Formula; Space group; Theory; Conduction-band spin-splitting coefficient α [eV Å]
LaNaW2O8; Amm2, orthorhombic; ML-r²SCAN + spin-orbit coupling; 0.1353
O22H28I2N4Ni; P-1, triclinic; ML-r²SCAN + spin-orbit coupling; 0.0000
Li3ScSe3; R-3, rhombohedral; ML-r²SCAN + spin-orbit coupling; 0.0000
CsGaSe2; C2/c; ML-r²SCAN + spin-orbit coupling; 0.0000